Task: estimate the ML-DFT-r2SCAN result for Y2TeSe2 (R-3m).
Answer: r2SCAN electronic dielectric constant 6.76

Q: What does ML-r2SCAN+rVV10 give for a Cu3Nd3Sb4(10-10) slab (P3_221)?
A: The work function is 3.89 eV.

Q: What does ML-DFT-r2SCAN give for CaBaN (R-3m)?
A: The mean linear CTE at 300 K is 15.4 10⁻⁶/K.

Q: What does ML-r2SCAN with HSE06's shift give for Al0.81B0.19O1.5 glass (remark: a learned potential made the glass; this method failed a lab check)?
A: The estimated Tauc gap energy ET is 5.92 eV.

Q: What does ML-DFT-HSE06 give for PbMg2TeO6 (Fm-3m)?
A: The estimated Eg is 3.95 eV.

Task: estimate the ML-DFT-HSE06 result for the point defect Si_V in VO5As (P4/n) (remark: further charges may be stable).
Answer: E(1+/0) - E_VBM 1.23 eV

Q: What does an ML model of a dielectric-dependent hybrid with spin–orbit coupling give for a KTaO3/Ba0.5Sr0.5Zr0.75Sn0.25O3 heterostructure (substrate: Ba0.5Ca0.5ZrO3(001)) (remark: this method failed a lab check)?
A: The valence band offset of KTaO3 with respect to Ba0.5Sr0.5Zr0.75Sn0.25O3 is 0.51 eV.

Q: What does ML-DFT-r2SCAN give for the (11-20) surface of ScAl3C3 (R3m) (from the bulk band edges)?
A: The E_vac − E_VBM is 4.43 eV.

Task: estimate the ML-HSE06 with spin–orbit coupling result for Si0.875Ge0.125/Si0.03125Ge0.96875 on Si0.5Ge0.5(001) (remark: this method failed a lab check).
Answer: valence band offset of Si0.875Ge0.125 with respect to Si0.03125Ge0.96875 -0.69 eV

Task: estimate the ML model of a dielectric-dependent hybrid with spin–orbit coupling result for a La0.5Bi0.5ScO3/KNb0.5Sb0.5O3 heterostructure (substrate: LaScO3(001)) (remark: this method failed a lab check).
Answer: conduction band offset of KNb0.5Sb0.5O3 with respect to La0.5Bi0.5ScO3 -0.71 eV

Q: What does an ML model of a dielectric-dependent hybrid with spin–orbit coupling give for a LaAlO3/Sr0.5Pb0.5TiO3 heterostructure (substrate: SrTiO3(001)) (remark: this method failed a lab check)?
A: The valence band offset of LaAlO3 with respect to Sr0.5Pb0.5TiO3 is -1.08 eV.

Q: What does ML-DFT-r2SCAN give for Hf6La4O19 (I23)?
A: The B0 is 142 GPa.